formula; space group; functional; remark; result
YPt₃Si; P4mm; ML-DFT-r2SCAN; -; estimated VBM–CBM gap 0.00 eV
aluminum(111) [Fm3̄m]/SmSI(0001) [R3̄m] interface; -; ML-r²SCAN+rVV10 with HSE06 band edges; "this method failed a lab check; 4f levels left out"; n-SBH 0.59 eV
SrCa₅SbI₅F₄(011) slab; P1̄; ML-r²SCAN+rVV10; -; surface formation energy 0.35 J/m^2
CuAlBrCl₃(011̄) slab; P1; ML-r²SCAN+rVV10; -; ionisation energy 5.94 eV